glassy AgTaSe (atomic ratio Ag:Ta:Se = 43:18:39) / ML-r2SCAN+rVV10 (remark: a learned potential made the glass) / Young's modulus: 46 GPa
glassy In31.1Sn3.4Nb3.4O62 / ML-r2SCAN+rVV10 (remark: a learned potential made the glass) / Young's modulus: 107 GPa
amorphous B54Te46 oxide / ML-r2SCAN+rVV10 (remark: a learned potential made the glass) / Young's modulus: 45 GPa
glassy Co9N / ML-DFT-r2SCAN (remark: a learned potential made the glass; the modulus is about 15% above a fully relaxed glass's) / Young's modulus: 152 GPa
glassy Zn26.9Si9.4W4.5O59.2 / ML-r2SCAN+rVV10 (remark: a learned potential made the glass) / Young's modulus: 76 GPa
glassy In21.8Si9.6Zr3Sn2.6O63 / ML-r2SCAN+rVV10 (remark: a learned potential made the glass) / Young's modulus: 98 GPa
glassy Al19Si18.3O57.6N5 / ML-r2SCAN+rVV10 (remark: a learned potential made the glass) / Young's modulus: 112 GPa
glassy Mg28.1B11.4P4.4O56.1 / ML-r2SCAN+rVV10 (remark: a learned potential made the glass) / Young's modulus: 99 GPa
melt-quenched amorphous 52.2WO₃-31.1SiO₂-11.1La₂O₃-5.6HfO₂ (mol%) / ML-r2SCAN+rVV10 (remark: a learned potential made the glass) / Young's modulus: 45 GPa
glassy Al32.4Ba7Si1.6O58.9 / ML-r2SCAN+rVV10 (remark: a learned potential made the glass) / Young's modulus: 99 GPa
melt-quenched amorphous TaSb (atomic ratio Ta:Sb = 63:37) / ML-r2SCAN+rVV10 (remark: a learned potential made the glass) / Young's modulus: 100 GPa
glassy W13.3Ge7.8Sn7.8O71.1 / ML-r2SCAN+rVV10 (remark: a learned potential made the glass) / Young's modulus: 50 GPa
glassy Ga22Si10.1Ti3.4Bi1.9O62.7 / ML-r2SCAN+rVV10 (remark: a learned potential made the glass) / Young's modulus: 84 GPa
glassy Na25.2Si17.3K6.9O50.6 / ML-r2SCAN+rVV10 (remark: a learned potential made the glass) / Young's modulus: 43 GPa
amorphous Ge40In26P34 / ML-r2SCAN+rVV10 (remark: a learned potential made the glass) / Young's modulus: 67 GPa
melt-quenched amorphous La₀.₈₁Si₀.₁₉O₀.₇₈₁N₀.₅₄₃ / ML-r2SCAN+rVV10 (remark: a learned potential made the glass) / Young's modulus: 79 GPa
amorphous Na35Te60Si5 / ML-r2SCAN+rVV10 (remark: a learned potential made the glass) / Young's modulus: 21 GPa
glassy HfCaSbS (atomic ratio Hf:Ca:Sb:S = 20:8:52:20) / ML-r2SCAN+rVV10 (remark: a learned potential made the glass) / Young's modulus: 45 GPa
amorphous In61Al21Cs18 oxide / ML-r2SCAN+rVV10 (remark: a learned potential made the glass) / Young's modulus: 81 GPa
melt-quenched amorphous CoTiNb (atomic ratio Co:Ti:Nb = 68:22:10) / ML-DFT-r2SCAN (remark: a learned potential made the glass; the modulus is about 15% above a fully relaxed glass's) / Young's modulus: 145 GPa
glassy SiB0.205 (density 2.503 g/cm³) / ML-r2SCAN+rVV10 (remark: a learned potential made the glass) / Young's modulus: 134 GPa
glassy Si28.5Al6B3O46.2N16.2 / ML-r2SCAN+rVV10 (remark: a learned potential made the glass) / Young's modulus: 109 GPa
amorphous Ge45Ag26S15Se14 / ML-r2SCAN+rVV10 (remark: a learned potential made the glass) / Young's modulus: 50 GPa
glassy Ti19.3Al9.5B9.1O53.4N8.7 / ML-r2SCAN+rVV10 (remark: a learned potential made the glass) / Young's modulus: 125 GPa
glassy AsSeS (atomic ratio As:Se:S = 39:25:36) / ML-r2SCAN+rVV10 (remark: a learned potential made the glass) / Young's modulus: 14 GPa
amorphous N75Nb18Ti7 oxide / ML-r2SCAN+rVV10 (remark: a learned potential made the glass) / Young's modulus: 44 GPa
glassy Al22.8Si18.6O32.8N25.8 / ML-r2SCAN+rVV10 (remark: a learned potential made the glass) / Young's modulus: 178 GPa
glassy Si24.5Mg13.2O62.3 / ML-r2SCAN+rVV10 (remark: a learned potential made the glass) / Young's modulus: 82 GPa
glassy Ge19.5Y13La3.6O63.9 / ML-r2SCAN+rVV10 (remark: a learned potential made the glass) / Young's modulus: 88 GPa
glassy Al38.6Si5.8O27.8N27.8 / ML-r2SCAN+rVV10 (remark: a learned potential made the glass) / Young's modulus: 200 GPa
melt-quenched amorphous ZrGaMo (atomic ratio Zr:Ga:Mo = 75:15:10) / ML-DFT-r2SCAN (remark: a learned potential made the glass; the modulus is about 15% above a fully relaxed glass's) / Young's modulus: 79 GPa
glassy FeSiBC (atomic ratio Fe:Si:B:C = 26:49:13:12, density 2.285 g/cm³) / ML-r2SCAN+rVV10 (remark: a learned potential made the glass) / Young's modulus: 163 GPa